Rough figures, taken from calculations and perturbed at random.

With the approximate r²SCAN+rVV10 with HSE06 band edges functional, the ΦBn for V2O5 (001) [P2_1/m] contacted by Sb (01-15) [R-3m] (remark: this method failed a lab check: a barrier's change between two metals on one substrate) works out to 0.60 eV.
The predicted Gibbs energy of GB segregation for the Ag host with vanadium solute at T = 600 K, using approximate DFT-r2SCAN, is about -0.46 eV.
The approximate DFT-HSE06 solute energy within AlN referenced to that within GaN for the Sn-for-Al or Sn-for-Ga substitution at the heterointerface of AlN on (0001)-oriented GaN (2.85×10¹⁴ atoms/cm²) is about 0.44 eV.
Within approximate DFT-HSE06, the energy difference, interstitial in the Ge interior minus principal interface site for Cu in an interfacial interstitial site of the Si0.5Ge0.5/Ge(001) heterostructure (1.55×10¹⁴ atoms/cm²) (remark: another sort of site lies lower; the alloy is an ordered stand-in) comes to about 0.23 eV.
Approximate r²SCAN (VASP, unrelaxed) puts the ΔΦBn for the in-film S-on-Si substitution with 2 Ti and 4 Si neighbours at the a-Ti0.50Si0.50-on-Si contact (site 1, wide sample 2) at 0.01 eV.
In this work, the unrelaxed work of adhesion for a film of crystalline NbZr on Al2O3, interfacial oxygen 7 nm⁻² (remark: a learned potential made the glass) at the approximate DFT-r2SCAN level is about 1.6 J/m2.
Here the solute energy within Al0.25Ga0.75As referenced to that within GaAs for the Al0.25Ga0.75As/GaAs(001) heterojunction with an interfacial Cu interstitial (1.56×10¹⁴ atoms/cm²) is given by approximate DFT-HSE06 as -0.3 eV.
At the approximate DFT-r2SCAN level, the migration barrier for 3D diffusion for P_i diffusion in bixbyite Sc2O3 (q = -1) is 0.87 eV.
If you need the conduction band offset of the top layer with respect to the bottom layer for a WSeTe/BiTeI van der Waals heterostructure (remark: unreliable, as it has next to no gap), approximate r²SCAN+rVV10 with HSE06 band edges gives about 1.66 eV.
